Within ML-r²SCAN, ScIn (space group P4/mmm, no. 123) is found to have a bulk modulus B of 73 GPa.

Tl3Ba2US6 (space group I-4m2, no. 119) was studied in ML-r2SCAN+rVV10, where its bulk modulus B equals 37 GPa.

BaCaAu (space group P4/nmm, no. 129) was studied in ML-r²SCAN, where its bulk modulus B equals 23 GPa.

Pa(SeO3)2F (space group C2/c, no. 15) was studied in ML-r²SCAN, where its bulk modulus B equals 28 GPa.

Sr3MgRe2N6 (space group P-3m1, no. 164) was studied in ML-r²SCAN, where its bulk modulus B equals 89 GPa.

Within ML-r²SCAN, Al3Zn4Co10AgPt2 (space group P4/mmm) is found to have a bulk modulus B of 164 GPa.

Within ML-r²SCAN, Sr2RhAgC (space group P4/mmm) is found to have a bulk modulus B of 56 GPa.

MnCuGe3Au5 (space group P42) was studied in ML-r²SCAN, where its bulk modulus B equals 102 GPa.